* Ba2SiSe4 (P21/c): ML-r2SCAN+rVV10 estimated bandgap energy 2.78 eV
* LaIn7 (P4/mmm): ML-r2SCAN estimated bandgap energy 0.00 eV